monoclinic LuNbO4(110)/monoclinic Ba2Bi2O5(10-1) heterointerface by ML-r2SCAN+rVV10 with HSE06 band edges → hole barrier from the film into the substrate -1.1 eV
Ba4Sr4Ca3NiMo4O24 [P1] by ML-HSE06 → estimated band gap Eg 3.0 eV